ML-r²SCAN + spin-orbit coupling gives C12H10N2O2 in P1 a r2SCAN+SOC band gap of 2.87 eV.
ML-r²SCAN + spin-orbit coupling gives RbKGeF6 in P312 a r2SCAN+SOC band gap of 7.05 eV.
ML-r²SCAN + spin-orbit coupling predicts that La24LuIn7O48 in Cm has a r2SCAN+SOC band gap of 3.32 eV.
ML-r²SCAN + spin-orbit coupling gives InNbTeO6 in R3 a r2SCAN+SOC band gap of 2.87 eV.
ML-r²SCAN + spin-orbit coupling gives silver tetracyanoborate (AgBC4N4) in P-43m a r2SCAN+SOC band gap of 4.95 eV.
ML-r²SCAN + spin-orbit coupling gives Rb3InI4 in I4/mmm a r2SCAN+SOC band gap of 2.40 eV.
ML-r²SCAN + spin-orbit coupling predicts that Sr3Ca2InS4IO22 in I4/m has a r2SCAN+SOC band gap of 3.24 eV.
ML-r²SCAN + spin-orbit coupling predicts that Li3In2SbTe4S in Pnnm has a r2SCAN+SOC band gap of 0.94 eV.
ML-r²SCAN + spin-orbit coupling gives Ac2LiCuO2Te2 in P-4m2 a r2SCAN+SOC band gap of 2.02 eV.
ML-r²SCAN + spin-orbit coupling predicts that Sr2BeSb2 in Pbcm has a r2SCAN+SOC band gap of 0.61 eV.
ML-r²SCAN + spin-orbit coupling gives ScGe2PO8 in P21/m a r2SCAN+SOC band gap of 4.11 eV.
ML-r²SCAN + spin-orbit coupling gives Fr2RbLaCl6 in P21/c a r2SCAN+SOC band gap of 5.45 eV.
ML-r²SCAN + spin-orbit coupling gives BaHgGeTe4 in P63/m a r2SCAN+SOC band gap of 0.47 eV.
ML-r²SCAN + spin-orbit coupling gives TlCuIO6 in P312 a r2SCAN+SOC band gap of 0.35 eV.
ML-r²SCAN + spin-orbit coupling gives Y4Ti3O8S4 in C2 a r2SCAN+SOC band gap of 1.49 eV.
ML-r²SCAN + spin-orbit coupling gives Rb3Na2GaBr6 in C2/m a r2SCAN+SOC band gap of 3.79 eV.
ML-r²SCAN + spin-orbit coupling predicts that Li2NaLuF6 in P63mc has a r2SCAN+SOC band gap of 7.72 eV.
ML-r²SCAN + spin-orbit coupling gives alpha-bismuth tantalate a r2SCAN+SOC band gap of 3.42 eV.
ML-r²SCAN + spin-orbit coupling predicts that aluminum tantalate (AlTaO4) in C2/c has a r2SCAN+SOC band gap of 4.36 eV.
ML-r²SCAN + spin-orbit coupling predicts that Rb2CaZn2Se4 in C2/m has a r2SCAN+SOC band gap of 2.25 eV.
ML-r²SCAN + spin-orbit coupling gives SrRaAsBr in R-3m a r2SCAN+SOC band gap of 1.62 eV.
ML-r²SCAN + spin-orbit coupling gives Ag6SeOCl2 in P1 a r2SCAN+SOC band gap of 0.62 eV.
ML-r²SCAN + spin-orbit coupling predicts that Ca3SiF2 in Immm has a r2SCAN+SOC band gap of 0.40 eV.